Neural-network predictions for materials that may not exist (not simulated directly)

We ran ML-r2SCAN+rVV10 on tetragonal Tl2CuLiCl6 (I4/mmm) and found that its predicted direct gap E_g^dir is 0.51 eV.